Predictions of a model fitted to DFT for materials that may not exist.

With ML-r2SCAN, we obtain for Sc3GaSn2 (space group C2/c) a Drude plasma frequency of 2.55 eV.
With ML-r2SCAN, we obtain for YCo8 (space group I4/mmm) a Drude plasma frequency of 4.09 eV.
Calculations on Sn15Au (space group Pmmm) with ML-r2SCAN yield a Drude plasma frequency of 5.97 eV.
Calculations on Mg2TiIr3 (space group Cmmm) with ML-r2SCAN yield a Drude plasma frequency of 5.51 eV.
Calculations on CaAgTaTe3 (space group Immm) with ML-r2SCAN+rVV10 yield a Drude plasma frequency of 2.00 eV.
Calculations on La3GaP4 (space group Pmn21) with ML-r2SCAN+rVV10 yield a Drude plasma frequency of 0.52 eV.
Calculations on Ge2FeNiIr2Sb2 (space group Pmm2) with ML-r2SCAN yield a Drude plasma frequency of 3.10 eV.
Calculations on ScMnCuPt (space group Pmmm) with ML-r2SCAN yield a Drude plasma frequency of 4.56 eV.
With ML-r2SCAN, we obtain for BiNiPtLa (space group Cm) a Drude plasma frequency of 2.58 eV.
With ML-r2SCAN, we obtain for BaSr4Ga2 (space group Cmmm) a Drude plasma frequency of 2.23 eV.
Calculations on Ni24SnGe3Sb4Te4 (space group Amm2) with ML-r2SCAN yield a Drude plasma frequency of 2.96 eV.
With ML-r2SCAN, we obtain for Zr2CuSc2 (space group P4/mbm) a Drude plasma frequency of 2.42 eV.